# Output of a DFT surrogate for possibly hypothetical materials (not calculations)

We ran ML-DFT-r2SCAN on BaSrMg4Zn4O10 in C2/m and found that its bulk modulus is 122 GPa.

We ran ML-r²SCAN with HSE06 band edges on a film of Sc3FeC4 on InAlAs2(001) (remark: this method failed a lab check) and found that its electron barrier is 0.31 eV.